Estimates, from a fitted model

For each compound: ML-estimated band gap [eV]; ML-estimated volume per atom [Å³ per atom]; ML-estimated thermal conductivity κ [W/m·K]
Fe2Sc2Bi2Cd4Se13: 0.9 25.3 0.75
Ge0.9SeSn0.1: 1.1 23.9 0.91
Ga2SiPb0.9Ba0.1Se6: 2.2 25.7 0.62
Sr2CaEr2B8S18: 2.9 19.60 1.51
KCd4In5Se12: 1.7 28.8 1.23
Hf0.8Zr0.2Se2: 1.0 24.9 3.74
CsZn4B3O9 [P2/c, no. 13]: 3.0 13.62 3.08
GeBiTe3: 0.15 32.2 0.71